{"compound": "a-HfSiO4–crystalline V3Ag interface, with 4.5 interfacial O atoms per nm²", "method": "ML-DFT-r2SCAN", "remark": "a learned potential made the glass", "unrelaxed work of separation [J/m2]": 1.5}
{"compound": "triclinic intermetallic Sn2PtAu", "space_group": "P-1", "method": "ML-DFT-r2SCAN", "remark": "without LO-TO splitting", "maximum zone-center phonon frequency (no LO-TO splitting) [cm-1]": 168}
{"compound": "orthorhombic DyCuS2 (dysprosium copper sulfide)", "space_group": "Pnma", "method": "ML-r2SCANh", "remark": "4f levels left out", "estimated band gap [eV]": 2.6}
{"compound": "In(101)/1L-TiS3", "method": "ML-r2SCAN+rVV10", "unrelaxed work of separation W_sep [J/m2]": 0.5}
{"compound": "monoclinic Ge2OsTe2", "space_group": "P21/c", "system": "300 K", "method": "ML-r2SCAN+rVV10", "lattice thermal conductivity without isotope scattering [W/m-K]": 12}
{"compound": "PuBr3-type DyCl3(001)/rhombohedral CaSnF6(11-20) junction", "method": "ML-r2SCAN+rVV10", "remark": "this method failed a lab check", "work of interfacial separation [J/m2]": 0.5}
{"compound": "amorphous Ta43Si36Y21 oxynitride with 40% N", "method": "ML-DFT-HSE06", "remark": "a learned potential made the glass", "estimated gap with tail states [eV]": 3.5}
{"compound": "tetragonal intermetallic Tm2Pt5Al3", "space_group": "P-4m2", "method": "ML-DFT-r2SCAN", "Drude plasma frequency [eV]": 3.6}
{"compound": "monoclinic AgCrP2O7", "space_group": "P21/c", "method": "ML-r2SCAN+U", "bulk elastic modulus [GPa]": 105}
{"compound": "Cd2P2O7", "space_group": "P-1", "system": "O migration by the interstitial mechanism, charge: -2, path: the easiest", "method": "ML-r2SCAN on a learned potential's paths", "barrier height for migration [eV]": 0.6}
{"compound": "hexagonal LiMo3N4 (lithium molybdenum nitride)", "space_group": "P-6m2", "method": "ML-DFT-r2SCAN", "formation energy from the elements [eV/atom]": -0.7}
{"compound": "hexagonal ScAu2Si (scandium gold silicide)", "space_group": "P63/mmc", "system": "(20-23) face", "method": "ML-r2SCAN+rVV10", "specific surface energy [J/m2]": 1.5}
{"compound": "cubic zinc sulfide", "space_group": "F-43m", "system": "migration of the Zn vacancy, ion charge: 2, path: the easiest", "method": "ML-r2SCAN on a learned potential's paths", "barrier height for migration [eV]": 1.2}
{"compound": "PbTiO3/BiInO3 on KTaO3(001)", "method": "an ML model of a dielectric-dependent hybrid with spin–orbit coupling", "remark": "this method failed a lab check", "conduction band offset (BiInO3 relative to PbTiO3) [eV]": 1.0}
{"compound": "orthorhombic YScWN4 (yttrium scandium tungsten nitride)", "space_group": "Pnma", "method": "ML-DFT-r2SCAN", "electron band mass [m0]": 1.0}
{"compound": "RaSnO3", "space_group": "Imma", "system": "(121) surface", "method": "ML-DFT-r2SCAN", "ionization potential [eV]": 5.8}
{"compound": "cubic VH2(111)/trigonal Pr2O3(0001) junction", "method": "ML-r2SCAN+rVV10", "remark": "this method failed a lab check", "work of interfacial separation [J/m2]": 1.0}
{"compound": "monoclinic intermetallic MgAgAu4", "space_group": "C2/m", "method": "ML-DFT-r2SCAN", "Drude plasma frequency [eV]": 7.6}
{"compound": "orthorhombic Bi2TeSe6", "space_group": "Pnma", "method": "ML-r2SCAN and r2SCAN+rVV10", "ε(0)": 46}
{"compound": "PtS2", "space_group": "R-3m", "system": "Br on S's site", "method": "ML-r2SCAN+rVV10 with HSE06 band edges", "remark": "further charges may be stable", "(1+/0) charge transition level above the VBM [eV]": 1.3}
{"compound": "ZrVMoN2", "space_group": "P4/nmm", "method": "ML-DFT-r2SCAN", "G [GPa]": 160}
{"compound": "orthorhombic CaCl2(010) contacted by tetragonal NbPd3(101)", "method": "ML-r2SCAN+rVV10 with HSE06 band edges", "remark": "this method failed a lab check", "n-type Schottky barrier height [eV]": 2.7}
{"compound": "La4Cu3WO12", "space_group": "P21/m", "system": "(100) surface, from the bulk band edges", "method": "ML-DFT-r2SCAN", "ionization potential [eV]": 5.4}
{"compound": "rhombohedral Eu2Ti2AlInO10", "space_group": "R3m", "method": "ML-DFT-r2SCAN", "formation energy from the elements [eV/atom]": -3.1}
{"compound": "tetragonal intermetallic LiPd4Al3", "space_group": "I4/mmm", "system": "(114) face", "method": "ML-DFT-r2SCAN", "ΔE_H* (r2SCAN) [eV]": -0.4}
{"compound": "SiGe (75% Ge)/SiSn (9.375% Sn), pseudomorphic on Ge(001)", "method": "ML-HSE06 with spin–orbit coupling", "remark": "this method failed a lab check", "valence band offset (Si0.25Ge0.75 relative to Si0.90625Sn0.09375) [eV]": 0.3}
{"compound": "amorphous Hf70La21Mo9 oxide", "method": "ML-DFT-r2SCAN", "remark": "a learned potential made the glass", "static dielectric constant ε0": 20}
{"compound": "rhombohedral InAlSi2Se2", "space_group": "R3m", "method": "ML-r2SCAN+rVV10", "bulk elastic modulus [GPa]": 37}
{"compound": "Ca2Nb2O7", "space_group": "Cmc21", "system": "Ca migration by the vacancy mechanism, charge: 2, path: the easiest", "method": "ML-r2SCAN on a learned potential's paths", "barrier height for migration [eV]": 2.0}
{"compound": "amorphous As47La43Sr10 oxynitride with 9% N", "method": "ML-DFT-r2SCAN", "remark": "a learned potential made the glass", "energy of formation per atom [eV/atom]": -2.7}
{"compound": "Mg2Ti2Rh", "space_group": "I4/mmm", "system": "(001) surface", "method": "ML-DFT-r2SCAN", "work function [eV]": 3.1}
{"compound": "In0.375Ga0.625As0.8125Sb0.1875/ZnCdSe (50% Zn), pseudomorphic on InP(110)", "method": "ML-HSE06 with spin–orbit coupling", "remark": "this method failed a lab check", "valence band offset (In0.375Ga0.625As0.8125Sb0.1875 relative to Zn0.5Cd0.5Se) [eV]": 1.1}